Estimates for ideal, clean interfaces

estimated r²SCAN+rVV10 predicts that Y₂C(0001) [R-3m]/YH₂(110) [Fm-3m] has a W_sep of 1.4 J/m². estimated r²SCAN+rVV10 gives Ti₅Se₄(110) [I4/m]/Sr₂Si(100) [Pnma] (remark: this method failed a lab check: work of separation) a W_sep of 0.9 J/m². estimated r²SCAN+rVV10 gives P63/mmc Ta2AlC(0001) on Fd-3m ScNi2(100) a W_sep of 4.5 J/m². estimated r²SCAN+rVV10 gives HfS₂(0001) [P-3m1]/Li₂PdO₂(001) [Immm] a W_sep of 0.4 J/m². estimated r²SCAN+rVV10 predicts that CdTe(110) [F-43m]/ScAuSn(110) [F-43m] has a W_sep of 1.5 J/m². estimated r²SCAN+rVV10 gives Cmcm Fe3Al2Si4(010) on P2/c ScNbO4(110) (remark: this method failed a lab check: work of separation) a W_sep of 1.6 J/m². estimated r²SCAN+rVV10 gives P63/mmc Ti(10-10) on R3c LiNbO3(11-20) (remark: this method failed a lab check: work of separation) a W_sep of 3.8 J/m². estimated r²SCAN+rVV10 predicts that I-43d Sc4C3(100) on Fm-3m NaH(100) has a W_sep of 1 J/m². estimated r²SCAN+rVV10 gives P42/mnm RuO2(100) on R-3m PdCoO2(01-12) a W_sep of 1.2 J/m². estimated r²SCAN+rVV10 predicts that Im-3m Cr(100) on P63/mcm Ti5Si3(10-10) has a W_sep of 3.5 J/m². estimated r²SCAN+rVV10 predicts that Ba₂PbO₄(112) [I4/mmm]/SrO(100) [Fm-3m] has a W_sep of 0.7 J/m². estimated r²SCAN+rVV10 gives Fm-3m Ag(110) on Im-3m Li(111) a W_sep of 2 J/m².